Estimates for ideal, clean interfaces

Fm-3m ScSb(100) on Fm-3m Cs2ZrCl6(110) was studied in ML-r²SCAN+rVV10 (remark: this method failed a lab check: work of separation), where its W_sep equals 0.24 J/m2.

the aluminum arsenide (110) [F-43m]/barium titanate (11-20) [R3m] interface was studied in ML-r²SCAN+rVV10, where its W_sep equals 1.66 J/m2.